A fitted model's guesses for real and hypothetical materials

| compound | space group | method | result |
|---|---|---|---|
| ErMnAl | P-62m | ML-r²SCAN | R(650 nm) 55 % |
| FeTeI2 | P-1 | ML-r2SCAN+rVV10 | second-order elastic constant C66 10 GPa |
| Ca2Zn5In | Cmcm | ML-r²SCAN | interband ε_2 averaged over 800–2500 nm 50 |
| ordered Ba0.5Ca0.5La | P4mm | ML-r²SCAN | lowest bulk plasmon energy 8 eV |